Estimates, from a fitted model

Columns: ML-estimated highest zone-center phonon frequency [cm⁻¹]; ML-estimated average volume per atom [Å³/atom]; ML-estimated heat of formation [eV/atom]; ML-estimated elastic modulus [GPa]; ML-estimated thermal conductivity [W m⁻¹ K⁻¹]
Mn3Sn2Te6: 200 29 -0.39 39 1.17
Hf0.2O2Ti0.8: 831 10.8 -3.37 220 2.94
FeBiMoPbO6 (space group #99): 793 14.1 -1.58 80 1.51
GdLuO3: 625 13.9 -3.84 200 2.45
Sc0.18Mn0.82N (space group #225): 658 10.0 -0.73 240 12.1
GeAs2O7: 970 12.1 -1.56 140 8.7
KMgV3O9: 1002 14.8 -2.51 69 2.26
Dy4CoS2O5: 606 15.0 -3.12 150 2.74
Cs2NiCl4: 340 33 -1.76 17 0.72
Mg2NBr: 497 15.6 -1.28 130 4.70
La2HfMgO6: 714 13.1 -3.70 210 3.68
Li2SSe0.08O3.92: 1229 11.8 -2.10 54 1.95
SrTiF6: 650 13.7 -3.83 69 2.02
TeH2O3: 2171 11.4 -1.02 41 1.70
Mg6Zn8Cu9As6O14: 555 13.1 -1.34 110 3.99
NaTa(GeO3)2 (space group #15): 919 13.1 -2.29 110 2.65
Rb3TaV6Si3O25: 1104 15.4 -2.62 79 2.20
LiAlNO: 842 9.9 -2.03 190 9.8
ZnGeSe3: 311 24 -0.55 48 1.74
K2NaIn0.97Ce0.03F6: 527 15.7 -3.03 55 2.24
NaI4Rh: 220 35 -0.64 20 0.80
Na3LaGa2O6: 718 14.2 -2.43 90 2.49
AuB6 (space group #166): 1107 8.6 -0.03 310 41.2
Ta2AuC (space group #194): 605 14.3 -0.43 240 24.0